1. Tl2PuO4 (C2/m), interstitial Tl, in the growth that favours it most: ML-r²SCAN with HSE06 band edges (remark: further charges may be stable) defect formation energy at the valence band maximum (q = +2) -0.44 eV
2. calcium uranate (CaUO$_4$) (Cmmm): ML-HSE06 electronic contribution to the polarizability 10.3 Å³ per formula unit
3. Ca2Ni3PtP4 (P-4m2): ML-r²SCAN imaginary dielectric function ε$_2$(633 nm) 11.7
4. melt-quenched amorphous Fe–Si–B (49 at.% Fe, 9 at.% Si and 42 at.% B): ML-r²SCAN (remark: a learned potential made the glass) average CN 11.1
5. Zr$_2$Ni$_{21}$N$_6$ (Fm$\bar{3}$m): ML-r²SCAN rms electron group velocity at E$_F$ 1.68 ×10⁵ m/s
6. Ti$_4$RhNb (P4/mmm): ML-r²SCAN mass density 6.58 g/cm3
7. barium metasilicate (BaSiO$_3$) (P6$_3$/mmc), (10$\bar{1}$2) surface: ML-r²SCAN estimated electronic band gap of the surface 3.36 eV
8. V3Bi3Te2S (R3m): ML-r²SCAN magnetization M 0.001 μB/atom
9. K$_8$Li$_{31}$Bi$_8$O$_{32}$ (P1): ML-r²SCAN cell volume per atom 12.8 Å³/atom
10. Mg$_2$InAsO$_6$ (P2$_1$/c): ML-r²SCAN magnetization M 0.000 μB/atom
11. Fe$_5$Mg$_3$Gd (I4/m): ML-r²SCAN energy of the lowest non-ferromagnetic order relative to the ferromagnetic state -36 meV per magnetic atom
12. C$_{21}$H$_{14}$O$_2$S (P1): ML-r²SCAN bandgap (r2SCAN, SOC not included) 2.25 eV
13. RaAu$_2$SbO$_4$ (I222): ML-r²SCAN+rVV10 ω$_p$,min 0.58 eV
14. Hf2Cu2Ga3 (C2/m): ML-r²SCAN imaginary dielectric function ε$_2$(633 nm) 20.9
15. Ca$_3$As$_6$O$_6$N$_8$ (P$\bar{3}$): ML-r²SCAN electron effective mass along the c axis 0.58 mₑ
16. NiVGaF6 (P312): ML-r²SCAN+U phonon free energy at 100 K 46.1 meV/atom
17. Ac4InAlO (Cmcm): ML-r²SCAN visible light transmittance of a 10 nm film 31.0 %
18. Ca$_2$Pt$_3$GaSn$_4$ (P$\bar{4}$m2): ML-r²SCAN CIELAB lightness L* 77.8
19. Fr$_3$Bi$_2$Br$_9$ (P2$_1$/c): ML-r²SCAN with spin–orbit coupling r2SCAN band gap with spin-orbit coupling 2.09 eV
20. Ca3FeMnO6 (R-3c), at 300 K: ML-r²SCAN+U phononic part of the thermal conductivity 4.5 W/(m K)
21. CaMn(AlO$_3$)$_2$ (R$\bar{3}$), T/K = 300: ML-r²SCAN+U phonon thermal diffusivity D$_{ph}$ 5.5 mm²/s
22. Mg10TiCrCu8Ge3C (#65): ML-r²SCAN interband part of Im ε(ω) at a photon energy of 1 eV 40.3
23. RhSn(110) surface (Pnma): ML-r²SCAN azimuthally averaged tensile surface stress 0.29 N/m
24. ScGeSbO6 (P42nm), at 300 K: ML-r²SCAN phononic part of the thermal conductivity 19.6 W/(m K)